* strontium platinum telluride Sr$_{6}$Pt$_{5}$Te$_{15}$ (C2, monoclinic), interstitial Li (Li$_{\mathrm{i}}$): ML-hybrid DFT (HSE06) (remark: further charges may be stable) transition level above valence band (+1/0) 0.89 eV
* barium calcium sulfide BaCaS$_{2}$ (C2/m, monoclinic), Br dopant on a S site (Br$_{\mathrm{S}}$): ML-hybrid DFT (HSE06) (remark: further charges may be stable) transition level above valence band (+1/0) 3.06 eV
* TiF4 (I4/mmm), Nb on Ti's site: ML-DD-RSH-CAM (remark: further charges may be stable) transition level above valence band (+1/0) 6.36 eV
* sodium titanium phosphide Na$_{8}$TiP$_{4}$ (Fd$\bar{3}$m, cubic), Ti vacancy (V$_{\mathrm{Ti}}$): ML-r2SCAN with HSE06 band edges (remark: further charges may be stable) transition level above valence band (+1/0) 1.08 eV
* magnesium aluminum oxide (MgAl$_{2}$O$_{4}$) (Fd$\bar{3}$m, cubic), C dopant on an O site (C$_{\mathrm{O}}$): ML-r2SCAN with HSE06 band edges (remark: further charges may be stable) transition level above valence band (+1/0) 3.03 eV
* sodium indium molybdenum oxide NaInMo$_{2}$O$_{8}$ (P2/c, monoclinic), Mo-on-In antisite defect (Mo$_{\mathrm{In}}$): ML-r2SCAN with HSE06 band edges (remark: further charges may be stable) transition level above valence band (+1/0) 3.23 eV
* tetraboron carbide (B$_{4}$C) (R$\bar{3}$m, rhombohedral), Al dopant on a C site (Al$_{\mathrm{C}}$): ML-DD-RSH-CAM (remark: further charges may be stable) transition level above valence band (+1/0) 1.07 eV
* Ba-Sn compound Ba$_{2}$Sn (Pnma, orthorhombic), C dopant on a Sn site (C$_{\mathrm{Sn}}$): ML-hybrid DFT (HSE06) (remark: further charges may be stable) transition level above valence band (+1/0) 0.17 eV